A fitted model's guesses for real and hypothetical materials

When a Ni_In center in In₂Se₂S [I4₁md] is calculated with ML-DD-RSH-CAM (remark: further charges may be stable), the (0/-1) thermodynamic transition level above the valence band edge is 1.0 eV.
We ran ML-HSE06 + SOC on In0.1875Ga0.8125Sb/Hg0.5625Zn0.125Mg0.3125S0.875Se0.125 on GaAs(001) (remark: this method failed a lab check) and found that its conduction band lineup (Hg₀.₅₆₂₅Zn₀.₁₂₅Mg₀.₃₁₂₅S₀.₈₇₅Se₀.₁₂₅ measured from In₀.₁₈₇₅Ga₀.₈₁₂₅Sb) is -0.7 eV.
When Ba9Cd2Sb7F4 [P21/m] is calculated with ML-r2SCAN+rVV10, the estimated energy band gap is 0.0 eV.
We ran ML-r2SCAN+U on Cr₇NaBa₉P₂O₃₂ [Cmcm] and found that its shear modulus G is 32 GPa.
We ran ML-r2SCAN+rVV10 on the (101) surface plane of Ga₂SiS₅ [Imm2] and found that its specific surface energy is 0.5 J m-2.
We ran ML-r2SCAN+rVV10 on the Cr(110)–1L ZrNCl interface and found that its W_ad (unrelaxed) is 0.9 J m-2.
When NiS [P63/mmc] is calculated with ML-HSE06 hybrid DFT (remark: without LO-TO splitting), the maximum zone-center phonon frequency (no LO-TO splitting) is 343 cm⁻¹.
When AmCrTeO₆ [Cmmm] is calculated with ML-r2SCANh, the static ε_r is 13.